Surrogate-model predictions for possibly hypothetical materials (not simulated directly):

[ML-HSE] ZnY2S4 (No. 62), magnesium at the yttrium position (Mg_{Y}) (remark: further charges may be stable): (0/1−) acceptor level above the valence band = 0.32 eV